Machine-learning estimates, not calculations

Task: estimate the ML-r2SCAN+rVV10 result for a film of ditungsten carbide (101) on nickel antimonide (0001).
Answer: ideal work of separation 4.2 J/m²

Q: What does ML-r2SCAN+rVV10 give for nickel(001) on dinickel silicide (101) (remark: this method has passed no lab check, and failed one on pairs that react)?
A: The ideal work of separation is 4.4 J/m².

Task: estimate the ML-r2SCAN+rVV10 result for a film of RbLuS2(0001) on thallium(I) oxide (0001).
Answer: ideal work of separation 0.2 J/m²

Task: estimate the ML-r2SCAN+rVV10 result for niobium(110) on ZrO2-ended barium zirconate (001) (remark: this method failed a lab check: a work of adhesion's change between two substrates).
Answer: ideal work of separation 1.7 J/m²

Q: What does ML-r2SCAN+rVV10 give for a film of molybdenum phosphide (0001) on thallium indium disulfide (0001) (remark: this method failed a lab check: work of separation)?
A: The ideal work of separation is 1.1 J/m².

Q: What does ML-r2SCAN+rVV10 give for Pm-3m HoRh(111) on I4/mcm Co2B(101)?
A: The ideal work of separation is 3.8 J/m².

Task: estimate the ML-r2SCAN+rVV10 result for I4/mcm CoSn2(101) on Cmcm Pd3Te2(021).
Answer: ideal work of separation 1.9 J/m²

Q: What does ML-r2SCAN+rVV10 give for Pnma PdSi(111) on Pm-3m ZrRu(100)?
A: The ideal work of separation is 5 J/m².

Q: What does ML-r2SCAN+rVV10 give for P6/mmm NbAu2(10-10) on I4/mcm Pt3Ge(112)?
A: The ideal work of separation is 4.7 J/m².

Q: What does ML-r2SCAN+rVV10 give for Im-3m W(110) on P63/mmc Ti2GaC(0001)?
A: The ideal work of separation is 5.2 J/m².

Q: What does ML-r2SCAN+rVV10 give for a film of diniobium carbide (100) on gadolinium vanadate (100) (remark: this method failed a lab check: work of separation)?
A: The ideal work of separation is 2 J/m².

Task: estimate the ML-r2SCAN+rVV10 result for a film of body-centered cubic tungsten(111) on copper(I) chloride (110) (remark: this method failed a lab check: work of separation).
Answer: ideal work of separation 2.6 J/m²

Task: estimate the ML-r2SCAN+rVV10 result for a film of germanium(100) on germanium nitride (10-10).
Answer: ideal work of separation 2.3 J/m²

Task: estimate the ML-r2SCAN+rVV10 result for P-3m1 TiTe2(0001) on P-3m1 PtSe2(0001).
Answer: ideal work of separation 0.4 J/m²

Q: What does ML-r2SCAN+rVV10 give for a film of zinc silicon arsenide (101) on copper indium sulfide (101)?
A: The ideal work of separation is 0.9 J/m².

Q: What does ML-r2SCAN+rVV10 give for a film of nickel diantimonide (101) on Ir2Si(001)?
A: The ideal work of separation is 2.3 J/m².

Q: What does ML-r2SCAN+rVV10 give for a film of LaRh(111) on PaAs(100)?
A: The ideal work of separation is 2.2 J/m².

Task: estimate the ML-r2SCAN+rVV10 result for a film of LaCuO3(01-12) on tantalum nitride (10-11) (P-62m).
Answer: ideal work of separation 4.7 J/m²

Task: estimate the ML-r2SCAN+rVV10 result for Pbam Y4C5(010) on P-6m2 GaSe(0001) (remark: this method failed a lab check: work of separation).
Answer: ideal work of separation 0.8 J/m²

Q: What does ML-r2SCAN+rVV10 give for a film of tetrairon nitride (110) on cesium germanium iodide (11-20) (remark: this method failed a lab check: work of separation)?
A: The ideal work of separation is 1 J/m².

Task: estimate the ML-r2SCAN+rVV10 result for Pm-3m PrMg(111) on P4mm BaTiO3(100) (remark: this method failed a lab check: work of separation).
Answer: ideal work of separation 2.4 J/m²

Task: estimate the ML-r2SCAN+rVV10 result for a film of zinc-blende boron nitride (110) on MgSe2(110).
Answer: ideal work of separation 0.7 J/m²

Task: estimate the ML-r2SCAN+rVV10 result for a film of Hf5Si3(0001) on lithium sulfide (111) (remark: this method failed a lab check: work of separation).
Answer: ideal work of separation 1.3 J/m²

Task: estimate the ML-r2SCAN+rVV10 result for a film of rubidium chloride (100) on barium hydride bromide (001).
Answer: ideal work of separation 0.3 J/m²